Predictions of a model fitted to DFT.

| Crystal | Functional | Remark | Formation energy E_f [eV atom⁻¹] |
|---|---|---|---|
| a-BCN:H (64 at.% B, 7 at.% C, 10 at.% N and 19 at.% H, mass density 1.759 g cm⁻³) | ML-r2SCAN+rVV10 | a learned potential made the glass | -0.1 |